Surrogate-model predictions

Ge, F_Ge–H_i complex by ML-hybrid DFT (HSE06) (remark: shallow levels aren't counted) => charge-state transition level (2+/0) referenced to the VBM 0.3 eV
GaN, Ca_Ga–Na_Ga complex by ML-hybrid DFT (HSE06) (remark: shallow levels aren't counted) => charge-state transition level (0/1-) referenced to the VBM 1 eV
SeZn, migration of the As_Zn–V_Zn pair, +1 charge state by surrogate DFT (r2SCAN) => migration barrier 2.06 eV
Al, migration of the Ni_Al–V_Al pair by ML-predicted DFT (r2SCAN) => migration barrier 0.93 eV
rutile GeO2, Pt hopping between interstitial positions, neutral by ML-hybrid DFT (HSE06) => migration barrier 0.82 eV
alpha-Al2O3, Nb_Al–Zn_Al complex by ML-predicted hybrid DFT (HSE06) => pairing energy (> 0 is attractive) for (Nb_Al-Zn_Al)[2-] from Nb_Al[1-] + Zn_Al[1-] -0.25 eV
antiferrodistortive O3SrTi, Ag_Sr–Si_Sr complex by ML-estimated hybrid DFT (HSE06) (remark: shallow levels aren't counted) => charge-state transition level (1+/1-) referenced to the VBM 3.08 eV
ordered Hf0.5Zr0.5O2 [Pc, No. 7], C_O–Lu_Zr complex, an ordered alloy by ML-hybrid DFT (HSE06) => pairing energy (> 0 is attractive) for (C_O-Lu_Zr)[3+] from C_O[4+] + Lu_Zr[1-] 0.78 eV
rutile O2Sn [P4_2/mnm, No. 136], Cl_O–Sr_Sn complex by ML-predicted hybrid DFT (HSE06) => pairing energy (> 0 is attractive) for (Cl_O-Sr_Sn)[1-] from Cl_O[1+] + Sr_Sn[2-] 1.33 eV
GaInO4Zn [P2/m, No. 10], Ca_In–Hf_In complex, an ordered alloy by surrogate hybrid DFT (HSE06) => pairing energy (> 0 is attractive) for (Ca_In-Hf_In)[0] from Ca_In[1-] + Hf_In[1+] 0.49 eV
monoclinic Ga2O3, Al_Ga–Cd_Ga complex by ML-hybrid DFT (HSE06) (remark: shallow levels aren't counted) => charge-state transition level (1+/0) referenced to the VBM 0.58 eV
HfSiO4 [I41/amd], Mg on Si's site next to Y on Hf's site by ML-predicted hybrid DFT (HSE06) => pairing energy (> 0 is attractive) for (Mg_Si-Y_Hf)[0] from Mg_Si[1+] + Y_Hf[1-] 0.57 eV
TiC [Fm-3m], Pd migration by the vacancy mechanism, rock-salt, on C's site, paired with a vacancy of C by ML-predicted DFT (r2SCAN) => migration barrier 4.57 eV
wurtzite BeO, As_O–Ta_Be complex by estimated hybrid DFT (HSE06) => pairing energy (> 0 is attractive) for neutral pair from neutral constituents 5.58 eV
3C-CSi, Bi_C–Bi_C complex by surrogate hybrid DFT (HSE06) => pairing energy (> 0 is attractive) for (Bi_C-Bi_C)[2+] from Bi_C[1+] + Bi_C[1+] -0.54 eV
zinc-blende InP [F-43m], F on P's site next to Si on P's site by surrogate hybrid DFT (HSE06) (remark: shallow levels aren't counted) => charge-state transition level (1+/1-) referenced to the VBM 1.17 eV
diamond cubic Si [Fd-3m], S on Si's site next to interstitial Li by ML-estimated hybrid DFT (HSE06) (remark: shallow levels aren't counted) => charge-state transition level (1+/0) under the CBM 0.09 eV
monoclinic HfO2 [P2_1/c, No. 14], Li_Hf–Ta_Hf complex by surrogate hybrid DFT (HSE06) (remark: shallow levels aren't counted) => charge-state transition level (2+/1+) referenced to the VBM 0.46 eV
fluorite-type CoSi2, migration of the Ru_Si–V_Si pair by ML-estimated DFT (r2SCAN) => migration barrier 1.94 eV
cubic O3Y2 [Ia-3, No. 206], Sb_Y–Te_O complex by ML-estimated hybrid DFT (HSE06) => pairing energy (> 0 is attractive) for (Sb_Y-Te_O)[6+] from Sb_Y[2+] + Te_O[4+] -1.21 eV
hexagonal La2O3 [P-3m1, No. 164], In_La–Mn_La complex by estimated hybrid DFT (HSE06) => pairing energy (> 0 is attractive) for (In_La-Mn_La)[2-] from In_La[0] + Mn_La[2-] 0.22 eV
2H-MoS2 [P6_3/mmc, No. 194], Ca_Mo–Nb_Mo complex by ML-hybrid DFT (HSE06) (remark: shallow levels aren't counted) => charge-state transition level (1-/2-) referenced to the VBM 0.7 eV
C [Fd-3m, No. 227], Pt_C–Cr_i complex by surrogate hybrid DFT (HSE06) (remark: shallow levels aren't counted) => charge-state transition level (1-/2-) under the CBM 0.06 eV
bixbyite In2O3, Mn_In–K_i complex by estimated hybrid DFT (HSE06) => pairing energy (> 0 is attractive) for (Mn_In-K_i)[2+] from Mn_In[1+] + K_i[1+] -0.22 eV